Machine-learning estimates, not calculations

NaTmS2(0001) covered by Co2MnSi(111); surrogate r2SCAN+rVV10 (remark: this method failed a lab check: work of separation); W_sep: 1.4 J/m^2
NiSi2(111) covered by Ac(111); surrogate r2SCAN+rVV10; W_sep: 3.1 J/m^2
Rb2S(110) covered by V3Ge(110); surrogate r2SCAN+rVV10 (remark: this method failed a lab check: work of separation); W_sep: 1.1 J/m^2
Ni(100) covered by Sr(0001); surrogate r2SCAN+rVV10; W_sep: 2.5 J/m^2
F-43m BeTe(100) on Pm-3m BaSnO3(100); surrogate r2SCAN+rVV10; W_sep: 2.1 J/m^2
Fm-3m Al(100) on Pm-3m ZrRh3(111); surrogate r2SCAN+rVV10; W_sep: 4.4 J/m^2
BiPO4(10-10) covered by HfRu(110); surrogate r2SCAN+rVV10 (remark: this method failed a lab check: work of separation); W_sep: 2 J/m^2
F-43m BeSe(100) on Fm-3m Cs2PtCl6(100); surrogate r2SCAN+rVV10; W_sep: 0.4 J/m^2
MoSi2(001) covered by Ta2Ni(211); surrogate r2SCAN+rVV10; W_sep: 4.4 J/m^2
R-3m B6As(10-11) on Pm-3m Rb3AuO(110); surrogate r2SCAN+rVV10; W_sep: 0.5 J/m^2
CdZnTe2(100) [zincblende (110)] covered by Mo2N(001); surrogate r2SCAN+rVV10 (remark: this method failed a lab check: work of separation); W_sep: 1.6 J/m^2
LaH2(111) covered by Nb6C5(11-1); surrogate r2SCAN+rVV10; W_sep: 2.2 J/m^2
BeS(110) covered by TiAl3(001); surrogate r2SCAN+rVV10 (remark: this method failed a lab check: work of separation); W_sep: 1.2 J/m^2
F-43m InAs(100) on I-42d CuInSe2(110); surrogate r2SCAN+rVV10; W_sep: 0.7 J/m^2
NdAlO3(10-14) covered by Hf3Te2(001); surrogate r2SCAN+rVV10 (remark: this method failed a lab check: work of separation); W_sep: 0.4 J/m^2
SnS2(0001) covered by Pd3S(001); surrogate r2SCAN+rVV10 (remark: this method failed a lab check: work of separation); W_sep: 1.1 J/m^2
Ba3Nb2O8(01-12) covered by InS(100); surrogate r2SCAN+rVV10; W_sep: 0.5 J/m^2
Nb3Au(100) covered by ZrS(001); surrogate r2SCAN+rVV10; W_sep: 2.4 J/m^2
RbCl(100) covered by BaNb4O6(001); surrogate r2SCAN+rVV10 (remark: this method failed a lab check: work of separation); W_sep: 0.4 J/m^2
Zr5Te4(100) covered by Nb(100); surrogate r2SCAN+rVV10; W_sep: 1.9 J/m^2
I-42d CuInS2(101) on Immm K2PtS2(001); surrogate r2SCAN+rVV10; W_sep: 0.3 J/m^2
CaAgAs(10-10) covered by SnSb2Te4(0001); surrogate r2SCAN+rVV10; W_sep: 0.8 J/m^2
Fd-3m TiW(110) [bcc (110)] on Fm-3m KCl(110); surrogate r2SCAN+rVV10 (remark: this method failed a lab check: work of separation); W_sep: 0.7 J/m^2
Ba2NF(01-12) covered by AuSn4(110); surrogate r2SCAN+rVV10 (remark: this method failed a lab check: work of separation); W_sep: 1.4 J/m^2
MgCu2(110) covered by Ti3Se4(10-10); surrogate r2SCAN+rVV10; W_sep: 1.7 J/m^2
Co2B(211) covered by V(110); surrogate r2SCAN+rVV10; W_sep: 5.9 J/m^2
PbSe(110) covered by α-W(110); surrogate r2SCAN+rVV10 (remark: this method failed a lab check: work of separation); W_sep: 2.1 J/m^2
Fm-3m Ag(111) on Fm-3m K2O(111); surrogate r2SCAN+rVV10 (remark: this method failed a lab check: work of separation); W_sep: 0.5 J/m^2
Sr3GeO(100) covered by SrMg(110); surrogate r2SCAN+rVV10 (remark: this method failed a lab check: work of separation); W_sep: 0.7 J/m^2
Pm-3m ThTe(110) on P3221 SiO2(10-10); surrogate r2SCAN+rVV10 (remark: this method failed a lab check: work of separation); W_sep: 2.8 J/m^2
TmTl(100) covered by Bi2Ru2O7(100); surrogate r2SCAN+rVV10; W_sep: 4.7 J/m^2
RbDyO2(10-14) covered by YbIn(110); surrogate r2SCAN+rVV10 (remark: this method failed a lab check: work of separation); W_sep: 1 J/m^2